Surrogate-model predictions

formula  functional  remark  result
body-centered tetragonal In(101)/rhombohedral Fe2O3(0001) stack  ML-estimated r2SCAN+rVV10  this method failed a lab check: work of separation  work of separation (WoS) 1.4 J/m²
Pb(111)/NbSi2(0001) (C40 type)  ML-estimated r2SCAN+rVV10  this method has passed no lab check, and failed one on pairs that react  interfacial cleavage energy 1.6 J/m²
Pm-3m ThRh3(110) on Pm-3m HfRu(110)  ML-estimated r2SCAN+rVV10  -  work of separation (WoS) 4.7 J/m²
P-3m1 Ag2F(10-10) on I4/mmm TiAl3(112)  ML-estimated r2SCAN+rVV10  -  work of separation (WoS) 2.5 J/m²
Fm-3m Ir2P(111) on F-43m GaAs(111)A  ML-estimated r2SCAN+rVV10  this method failed a lab check: work of separation  work of separation (WoS) 2.3 J/m²
tetragonal Co2B(110)/orthorhombic Nb2B3(010) stack  ML-estimated r2SCAN+rVV10  -  work of separation (WoS) 5 J/m²
orthorhombic CaZrO3(100)/cubic Rb2S(110) stack  ML-estimated r2SCAN+rVV10  -  work of separation (WoS) 0.9 J/m²
orthorhombic BeSiN2(100)/orthorhombic TlAgTe(101) stack  ML-estimated r2SCAN+rVV10  -  work of separation (WoS) 1 J/m²